| Formula | Symmetry | Case | Theory | Remark | Result |
|---|---|---|---|---|---|
| GeSb2Te4(0001) [R-3m] on top of CsLaSe2(11-20) [R-3m], lattice match 2 | - | - | ML-r2SCAN+rVV10 with HSE06 band edges | - | hole barrier from the film into the substrate 0.7 eV |
| GaTeCl | Pnnm | Te-site N (NTe) | ML-r2SCAN+rVV10 with HSE06 band edges | further charges may be stable | (0/-) thermodynamic transition level above the valence band edge 0.7 eV |
| BaO(100) [Fm-3m] on top of SiO2(10-10) [P3_221] | - | - | ML-r2SCAN+rVV10 with HSE06 band edges | - | hole barrier from the film into the substrate 2.3 eV |
| YS2 | C2/m | - | ML-DFT (r2SCAN) | - | CBM effective mass 0.5 m_e |
| MgTi5O11 | Ima2 | - | ML-r2SCAN+U | - | bulk elastic modulus 182 GPa |
| amorphous Bi86O11Ta3 oxynitride with 41% N | - | - | ML-r2SCAN+rVV10 | a learned potential made the glass | energy of formation ΔE_f -0.9 eV/atom |
| La2Si2O7(011) [P2_1/c] covered by Pd(100) [Fm-3m] | - | - | ML-r2SCAN+rVV10 | this method failed a lab check | interfacial work of separation 1.0 J/m² |
| ThTe(110) [Pm-3m]/K2O(111) [Fm-3m] Schottky contact | - | - | ML-r2SCAN+rVV10 with HSE06 band edges | this method failed a lab check | E_c − E_F at the interface 0.6 eV |
| Sr2In3Ga4 | P21/c | - | ML-DFT (r2SCAN) | - | ω_p 3.4 eV |
| PaP2S6 | P4_2/m | - | ML-hybrid DFT (HSE06) | - | ε_∞ 5.0 |
| TlGa2AlSb4 | I-42m | temperature: 300 | ML-r2SCAN+rVV10 | - | isotropic average of the lattice thermal conductivity tensor at 300 K without isotopic disorder (phonon Boltzmann equation, r2SCAN meta-GGA) 8 W m⁻¹ K⁻¹ |
| ordered LiGa0.5Al0.5SeS | C2 | - | ML-DFT (r2SCAN) | - | estimated VBM–CBM gap 3.4 eV |
| SrTi0.25Sn0.75O3/Na0.5K0.5SbO3 heterojunction on CaTiO3(001) | - | - | an ML model of a dielectric-dependent hybrid with spin–orbit coupling | this method failed a lab check | electron barrier from the first layer into the second layer -3.0 eV |
| CuPt2F6 | P42nm | - | ML-r2SCAN+U and HSE06 | - | static dielectric constant κ 5.9 |
| AlGaN2(000-1)–HfRu interface | - | - | ML-r2SCAN with HSE06 band edges | this method failed a lab check | E_c − E_F at the interface 1.8 eV |
| CeCa2Ge2 | P21/m | - | ML-DFT (r2SCAN) | - | estimated VBM–CBM gap 0.0 eV |
| Na3Sr4Li2Sn6I15Br10 | Cmcm | (112) surface plane | ML-DFT (r2SCAN) | - | IP 5.8 eV |
| monolayer Sb2Te3 on Pd(100) | - | - | ML-r2SCAN+rVV10 | - | work of adhesion W_adh for rigid separation 2.4 J/m² |
| non-crystalline Ge30Sb31Te28Se11 (at.%) | - | - | ML-r2SCAN+rVV10 | a learned potential made the glass | energy of formation ΔE_f 0.0 eV/atom |
| BaSrGa4O8 | Imm2 | at 300 K | ML-DFT (r2SCAN) | - | κ_L (isotopically pure) 2.2 W m⁻¹ K⁻¹ |
| crystalline MoVN2 gate on HfO2, with 7 interfacial O atoms per nm² | - | - | ML-DFT (r2SCAN) | a learned potential made the glass | work of adhesion W_ad for rigid separation 3.6 J/m² |
| Hg2W3O8 | P63mc | - | ML-r2SCAN+U, with HSE06's ε∞ | - | static dielectric constant κ 14 |
| HfSnS3 | Pnma | Hf-site Co (CoHf) | an ML model of the study of a defect (r2SCAN+rVV10, against HSE06's band edges, with one trapped carrier's self-interaction removed) | further charges may be stable | defect formation energy for a midgap Fermi level, minimized over the allowed atomic chemical potentials 1.2 eV |
| Sb | R-3m | isolated Y solute atom | ML-r2SCAN+rVV10 | - | solution energy relative to the elemental solute -1.1 eV |
| YSc2S4 | P2/m | - | ML-DFT (r2SCAN) | - | estimated VBM–CBM gap 0.0 eV |
| amorphous SiO2–HfO2 dielectric stack incorporating a layer of Gd–Nb–O with cation fractions of 75% Gd and 25% Nb | - | - | ML-DFT (r2SCAN) | a learned potential made the glass; this method failed a lab check; the HfO2 is largely crystalline | shift in threshold voltage -0.30 V |
| AuIn2GaO5 | C2/m | (100) surface plane, from the bulk band edges | ML-DFT (r2SCAN) | - | IP 5.2 eV |
| non-crystalline Hf0.56Zr0.44O0.98N0.68 | - | - | ML-r2SCAN+rVV10 | a learned potential made the glass | mass density 8.1 g cm⁻³ |
| Li7NbO6 | P1 | - | ML-r2SCAN+rVV10 | - | CBM effective mass 4 m_e |
| ZnCoWO6 | C2 | - | ML-r2SCAN+U | without LO-TO splitting | highest optical phonon frequency at Γ 829 cm^-1 |
| Sr3NiO4 | I4/mmm | - | ML-r2SCAN+rVV10 | - | effective mass of holes 1.6 m_e |
| non-crystalline Al2O3–CaO–B2O3 (37.3 mol% Al2O3, 50.7 mol% CaO, 11.9 mol% B2O3) | - | - | ML-r2SCAN+rVV10 | a learned potential made the glass | mass density 2.8 g cm⁻³ |